Predictions of a model fitted to DFT for materials that may not exist

ML-r2SCAN+rVV10 gives cubic MgO(100) on an orthorhombic Ba$_{5}$Sb$_{4}$(201) substrate, fit 2 an interfacial dipole energy of -0.18 eV.
ML-r2SCAN meta-GGA gives Y$_{3}$Pd$_{8}$Zn (R3m) an interband ε$_{2}$ at 5 eV of 6.74.
ML-r2SCAN + SOC gives C26H34N2O4 (P1) a CB spin-splitting coefficient α of 0.0063 eV Å.
ML-r2SCAN shifted to the HSE06 gap predicts that Li$_{4}$Ba$_{3}$Ge$_{2}$N$_{6}$ (C2/m) has a direct absorption onset at α = 1 μm⁻¹ of 3.26 eV.
ML-r2SCAN meta-GGA gives Ca$_{2}$Pt$_{4}$Ga$_{3}$Zn (P-4m2) a second-order elastic constant C$_{13}$ of 106 GPa.
ML-r2SCAN meta-GGA predicts that K$_{2}$Ag$_{4}$Ge$_{2}$As$_{5}$P$_{2}$ (Cmc2$_{1}$) has a largest electromechanical coupling k_t² of 0.33 %.
ML-r2SCAN meta-GGA predicts that the (110) surface of AuRu4 (I4/m) has a mean of the two principal surface stresses (tension positive) of 2.17 N/m.
ML-r2SCAN meta-GGA gives WMn$_{5}$Ga$_{2}$ (I4/mmm) an interband ε$_{2}$ at 2 eV of 25.3.
ML-r2SCAN meta-GGA predicts that K$_{2}$Co$_{3}$O$_{6}$ (C2) has a cohesive energy per atom of 4.41 eV/atom.
ML-r2SCAN with HSE06 band edges predicts that the Sn$_\text{i}$ defect in strontium orthostannate (Pbam) (in the growth that favours it most) (remark: further charges may be stable) has an energy of formation for net charge 0 with the electron chemical potential at the VBM of 5.45 eV.
ML-r2SCAN+U+rVV10 shifted to the HSE06 gap gives Rb2WBr6 (Fm-3m, No. 225) a predicted absorption edge offset above E$_{g}$ of 0.359 eV.
ML-r2SCAN meta-GGA gives LaRe$_{3}$O$_{6}$ (P-1) a total magnetic moment per atom of 0.000 μB per atom.
ML-r2SCAN meta-GGA gives MgIrSn$_{4}$ (Pbam) an optical reflectivity R at 550 nm of 59.0 %.
ML-r2SCAN + SOC gives YScGaSbO7 (Pca21) a r2SCAN band gap with spin-orbit coupling of 3.77 eV.
ML-HSE06 hybrid DFT gives CsRuH$_{2}$Br$_{8}$ (C2/m) a predicted smallest direct band-gap energy E$_{g}$,dir of 1.10 eV.
ML-r2SCAN meta-GGA gives CaMg$_{3}$Cu$_{8}$ (C2/m) a minimum plasma energy ħω_p of 5.20 eV.
ML-r2SCAN meta-GGA gives ScZrZn$_{4}$ (F-43m) a volume-specific absorption cross-section σ$_{abs}$/V of a small sphere in H₂O (400–700 nm) of 22.7 μm²/μm³.
ML-r2SCAN shifted to the HSE06 gap + SOC gives BiSrO$_{2}$F (P4$_{2}$/mmc) a birefringence at a wavelength of 589 nm of 0.32.
ML-r2SCAN shifted to the HSE06 gap predicts that AcRhTeO$_{6}$ (P312) has a RI at 589 nm (polarization ⊥ c) of 2.11.
ML-r2SCAN meta-GGA predicts that Sr3B2N4 (Immm) has a m$_{e}$*[001] of 0.54 m_0.
ML-r2SCAN meta-GGA gives Ca$_{3}$Hf$_{2}$Cu$_{6}$Si$_{30}$Ni$_{9}$ (P4mm) a Poisson's ratio of 0.264.
ML-r2SCAN meta-GGA gives mückeite (BiCuNiS$_{3}$) a mean phonon frequency of 192 1/cm.
ML-r2SCAN+U shifted to the HSE06 gap predicts that Sr6Hf4O15 (P-1) has a direct absorption onset at α = 1 μm⁻¹ of 5.52 eV.
ML-HSE06 hybrid DFT predicts that the (100) facet of Ho3ErIn4Se12 (I-4, No. 82) (from the bulk band edges) (remark: 4f levels left out) has an electron affinity of 4.00 eV.